These calculated values have been blurred a little, so none is exact.

Question: For the zinc-blende ZnTe(100)/cubic AgSbF6(100) interface, what is the VBO (film relative to the substrate) in approximate r2SCAN+rVV10 with HSE06 band edges? Answer: 2.47 eV.
For W migration by the interstitial mechanism in Ga2O3 (C2/m, β-phase, charge +6) (remark: r2SCAN's barrier changed by +0.30 eV from the smaller supercell to the larger, so it may not be converged in the cell's size; The r2SCAN search in 90 sites also met a path whose top is at only about 1.7 eV), the approximate r2SCAN 3D migration energy E_m (upper bound) is about 4.65 eV.
What does approximate r2SCAN+rVV10 give for the work of separation W_sep of cubic LaMg(111)/L12 Ni3Si(111)? about 2.86 J/m^2.
Approximate r2SCAN puts the W_sep (unrelaxed) for the Mo3Mn/a-Al2O3 interface (remark: a learned potential made the glass) at about 2.95 J/m^2.
Within the approximate r2SCAN approximation, the binding energy of the complex for (Si_N-V_N)⁺² formed from Si_N⁺¹ + V_N⁺¹ (positive = bound) for a vacancy–Si defect pair (V_N–Si_N) in beta-silicon nitride takes the value about 0.01 eV.
This section concerns As substituting for Si in atomic layer 2 of the interface between amorphous Ti0.50Si0.50 and Si (site 1, coordinated by 1 Ti and 4 Si, sample 11), whose segregation energy E_seg from the bulk in approximate r2SCAN (VASP, unrelaxed) is -0.47 eV.
Approximate HSE06 puts the binding energy of the complex for neutral pair from neutral constituents (positive = bound) for Ta on Sn's site next to a vacancy of O in rutile SnO2 (P42/mnm) at about 0.14 eV.
System: the interface of CdS0.0625Se0.9375 with Hg0.3125Cd0.6875Se on a (001) GaSb substrate; functional: approximate HSE06 + spin-orbit coupling; CBO (second layer relative to the first layer): -0.38 eV.
With approximate HSE06, the binding energy of the complex for neutral pair from neutral constituents (positive = bound) for a Cu–La defect pair (Cu_i–La_Al) in α-aluminum oxide (R-3c, no. 167) is 0.48 eV.
The table lists the approximate r2SCAN energy on the As site in the fourth atomic layer of GaAs relative to the main interface site for C substituting for As at the In0.25Ga0.75As/GaAs(001) heterointerface (impurity sheet density 1.56×10¹⁴ cm⁻²) as about 0.11 eV.
The approximate HSE06 binding energy of the complex for Fermi energy at the conduction band edge (positive = bound) for an Y–Ge defect pair (Y_Al–Ge_Al) in α-aluminum oxide (R-3c, no. 167) (remark: Ge_Al–Y_Al(-3) may not be converged; some electrons of Ge_Al–Y_Al(-3) may be the host's own; some electrons of Ge_Al(-3) may be the host's own) is 0.73 eV.
The approximate r2SCAN upper bound to the energy barrier for 2D migration in the (2 0 -1) plane for diffusion of Al-site Zn via Al vacancies in monoclinic aluminum oxide (C2/m, no. 12, θ-phase, q = -4) (remark: The guest and the vacancy have formal charges of one sign, so they may repel, and be kept together only by the definition) is 2.63 eV.
Our approximate r2SCAN estimate of the energy to transfer the dopant from the In0.25Ga0.75N interior to the interface for interstitial Cu at the In0.25Ga0.75N/GaN(0001) interface (impurity sheet density 2.85×10¹⁴ cm⁻²) is 0.0 eV.
Note on In on Ga's site next to a vacancy of Ga in β-Ga2O3 (C2/m) (remark: In_Ga–v_Ga can rearrange into a lower defect; v_Ga can rearrange into a lower defect): binding energy of the complex for neutral pair from neutral constituents (positive = bound) with approximate HSE06 is 0.30 eV.
